# Approximate values from a learned model

At the ML-r2SCAN meta-GGA level, ZnIn2GeP4 in I-42m shows a magnitude of the hydrostatic piezoelectric coefficient dh of 0.00 pC/N.

According to ML-r2SCAN meta-GGA, MgTiO3 in R3c has a magnitude of the hydrostatic piezoelectric coefficient dh of 6.69 pC/N.

According to ML-r2SCAN meta-GGA, Sn3N4 in P31c has a magnitude of the hydrostatic piezoelectric coefficient dh of 0.24 pC/N.

At the ML-r2SCAN meta-GGA level, γ-manganese tetraphosphide shows a magnitude of the hydrostatic piezoelectric coefficient dh of 0.47 pC/N.

At the ML-r2SCAN meta-GGA level, silver thioantimonite (Ag3SbS3) in R3c shows a magnitude of the hydrostatic piezoelectric coefficient dh of 15.95 pC/N.

According to ML-r2SCAN meta-GGA, CoS2GeN4 in I-42m has a magnitude of the hydrostatic piezoelectric coefficient dh of 0.04 pC/N.

At the ML-r2SCAN meta-GGA level, LiHfBO4 in I-4 shows a magnitude of the hydrostatic piezoelectric coefficient dh of 0.00 pC/N.

According to ML-r2SCAN+U and HSE06, Y5Mo2O12 in Pmn2_1 has a magnitude of the hydrostatic piezoelectric coefficient dh of 0.61 pC/N.

At the ML-r2SCAN+U and HSE06 level, Ba4CaTc2MoO12 in R3m shows a magnitude of the hydrostatic piezoelectric coefficient dh of 1.91 pC/N.

At the ML-r2SCAN meta-GGA level, Cu2InAlS4 in I-4 shows a magnitude of the hydrostatic piezoelectric coefficient dh of 0.00 pC/N.

At the ML-r2SCAN+U and HSE06 level, FeSiSbO6 in P4_2nm shows a magnitude of the hydrostatic piezoelectric coefficient dh of 0.20 pC/N.

According to ML-r2SCAN meta-GGA, SrBi2SnO6 in R3 has a magnitude of the hydrostatic piezoelectric coefficient dh of 29.26 pC/N.

According to ML-r2SCAN+rVV10 and r2SCAN, Bi2Te2S in R3m has a magnitude of the hydrostatic piezoelectric coefficient dh of 13.86 pC/N.

At the ML-r2SCAN meta-GGA level, Sr3Ga3TaSi2S14 in P321 shows a magnitude of the hydrostatic piezoelectric coefficient dh of 0.42 pC/N.

According to ML-r2SCAN meta-GGA, Mg2AlSbN4 in Pmn21 has a magnitude of the hydrostatic piezoelectric coefficient dh of 0.80 pC/N.

According to ML-r2SCAN+rVV10 and r2SCAN, gallium monoxide (GaO) in P6_3mc has a magnitude of the hydrostatic piezoelectric coefficient dh of 3.65 pC/N.

At the ML-r2SCAN meta-GGA level, lanthanum borogermanate (LaGeBO5) in P3_1 shows a magnitude of the hydrostatic piezoelectric coefficient dh of 0.65 pC/N.

At the ML-r2SCAN+U and HSE06 level, Ni2GaSbO6 in R3 shows a magnitude of the hydrostatic piezoelectric coefficient dh of 1.25 pC/N.

According to ML-r2SCAN meta-GGA, ZnC2GeN4 in I-42m has a magnitude of the hydrostatic piezoelectric coefficient dh of 0.00 pC/N.

According to ML-r2SCAN meta-GGA, Ra3Y4O9 in R32 has a magnitude of the hydrostatic piezoelectric coefficient dh of 0.04 pC/N.

According to ML-r2SCAN+U and HSE06, BaB2GeO6 in P21 has a magnitude of the hydrostatic piezoelectric coefficient dh of 1.44 pC/N.

According to ML-r2SCAN meta-GGA, Mg2ZnS3 in Imm2 has a magnitude of the hydrostatic piezoelectric coefficient dh of 0.07 pC/N.

According to ML-r2SCAN+rVV10 and r2SCAN, Al5Cd5Sb3As2S5 in R3m has a magnitude of the hydrostatic piezoelectric coefficient dh of 0.90 pC/N.

At the ML-r2SCAN meta-GGA level, Na2AgSb in F-43m shows a magnitude of the hydrostatic piezoelectric coefficient dh of 0.00 pC/N.

According to ML-r2SCAN meta-GGA, SrBiGaTiO6 in Pm has a magnitude of the hydrostatic piezoelectric coefficient dh of 15.15 pC/N.

According to ML-r2SCAN+U and HSE06, HfBa2O6 in Cm has a magnitude of the hydrostatic piezoelectric coefficient dh of 1.46 pC/N.

At the ML-r2SCAN meta-GGA level, LiAlP2O7 in P2_1 shows a magnitude of the hydrostatic piezoelectric coefficient dh of 1.04 pC/N.

According to ML-r2SCAN meta-GGA, BeSn2Si2O7 in P-42_1m has a magnitude of the hydrostatic piezoelectric coefficient dh of 0.59 pC/N.

According to ML-r2SCAN meta-GGA, Mg2InAsN4 in P-62c has a magnitude of the hydrostatic piezoelectric coefficient dh of 0.29 pC/N.

At the ML-r2SCAN and HSE06 level, Ag2MnSnTe4 in I-4 shows a magnitude of the hydrostatic piezoelectric coefficient dh of 0.01 pC/N.

At the ML-r2SCAN meta-GGA level, Cu3TaTeSe3 in R3m shows a magnitude of the hydrostatic piezoelectric coefficient dh of 1.13 pC/N.

According to ML-r2SCAN+rVV10 and r2SCAN, Ag2MoSe4 in I-42m has a magnitude of the hydrostatic piezoelectric coefficient dh of 0.00 pC/N.